Rough figures, taken from calculations and perturbed at random

Q: What does approximate HSE06 give for a complex of substitutional chlorine on the oxygen sublattice and gallium on the zirconium site in m-ZrO2?
A: The energy released by the reaction Cl_O(+1) + Ga_Zr(-1) → Cl_O–Ga_Zr(0) is 1.74 eV.

Task: estimate the approximate HSE06 result for a nearest-neighbor pair of gallium on the silicon site and arsenic on the silicon site in diamond cubic Si.
Answer: fixed-charge binding energy (q = 0) 0.41 eV

Q: What does approximate HSE06 give for an extra, interstitial hydrogen atom beside niobium substituting for titanium in rutile TiO2 in P42/mnm (remark: sensitive to the host's soft mode)?
A: The binding energy when E_F lies at the host's own trapped electron's level is -0.26 eV.

Task: estimate the approximate HSE06 result for a nearest-neighbor pair of a missing P atom and Mg on the In site in cubic InP in F-43m (remark: at or just beyond a band edge in HSE06).
Answer: transition level above valence band (0/-1) 1.63 eV

Task: estimate the approximate HSE06 result for a V_Al vacancy beside Ga at an Al site in wurtzite AlN in P63mc (remark: Ga_Al–v_Al can rearrange into a lower defect; v_Al can rearrange into a lower defect).
Answer: neutral-state association energy -0.38 eV

Q: What does approximate r2SCAN give for W_i with charge +2 in YF3 in Pnma (orthorhombic, unpaired electrons: 2)?
A: The migration barrier (along [0 1 0]) is 1.92 eV.

Q: What does approximate HSE06 give for a nearest-neighbor pair of a H atom at an interstitial site and a vacant O site in hafnon (HfSiO4)?
A: The binding energy (positive if they attract) (v_O(+2) + H_i(+1) → v_O–H_i(+3)) is 0.06 eV.

Q: What does approximate HSE06 give for the nearest-neighbour configuration of a single F atom replacing O and one Zr atom in place of a host Sc atom in bixbyite Sc2O3?
A: The binding energy (positive if they attract) (F_O(+1) + Zr_Sc(-1) → F_O–Zr_Sc(0)) is 0.58 eV.

Task: estimate the approximate HSE06 result for Fe migration by the interstitial mechanism in SnO2 in P42/mnm (rutile, charge +2, unpaired electrons: 4) (remark: In r2SCAN, at the highest saddle, a mostly filled level lies 0.29 eV above the host's conduction edge, so with that method's gap the defect may not hold this charge there).
Answer: diffusion barrier (along [0 0 1]) 0.27 eV

Q: What does approximate r2SCAN give for the interstitial Mn atom, q = +2 in AlAs (zinc-blende, unpaired electrons: 5)?
A: The migration energy (in all three dimensions) is 0.81 eV.

Q: What does approximate r2SCAN give for Al_int with charge +3 in SiC (4H)?
A: The long-range migration barrier (within the (0 0 1) plane) is 2.6 eV.

Q: What does approximate HSE06 give for the V_As-V_B pair in cubic BAs in F-43m (remark: v_As–v_B(-1) can rearrange into a lower defect; v_As–v_B can rearrange into a lower defect; v_As(0) can rearrange into a lower defect)?
A: The binding energy when E_F lies at mid-gap is 2.43 eV.

Task: estimate the approximate HSE06 result for an extra H atom between lattice sites next to a vacancy on the Ga sublattice in zinc-blende GaAs (remark: v_Ga–H_i can rearrange into a lower defect).
Answer: 0/-1 ionization level above the VBM 0.52 eV

Task: estimate the approximate HSE06 result for interstitial Ti diffusion in HfO2 in P21/c (monoclinic, charge +2) (remark: If the spin changes on the way, to 2 unpaired electrons, the barrier in r2SCAN could be as low as 2.66 eV; If the spin changes on the way, to 2 unpaired electrons, the barrier in HSE06 could be as low as 2.61 eV).
Answer: rate-limiting migration barrier (along [1 0 1]) 2.29 eV

Q: What does approximate HSE06 give for As substituting for Si paired with P on the Si site in zinc-blende SiGe in F-43m (an ordered alloy) (remark: As_Si–P_Si can rearrange into a lower defect; P_Si(+1) can rearrange into a lower defect)?
A: The binding energy (positive if they attract) (As_Si(+1) + P_Si(+1) → As_Si–P_Si(+2)) is -0.26 eV.

Task: estimate the approximate HSE06 result for Ge on La's site next to Zr on La's site in hexagonal La2O3 (remark: Ge_La–Zr_La(0) has rearranged away from the named sites; the host may rearrange around Ge_La–Zr_La(0); a level of Zr_La(0) may be missing).
Answer: neutral complex dissociation energy 2.79 eV